Formula  Space group  Method  Result
Cs2PbCl6(111)/ScCl3(0001)  -  ML-r²SCAN+rVV10 with HSE06 band edges  valence band discontinuity ΔE_v (positive if higher in Cs2PbCl6) 0.9 eV
C26H24F2CoN4O8  P-1  ML-r²SCAN+rVV10  estimated electronic band gap 1.6 eV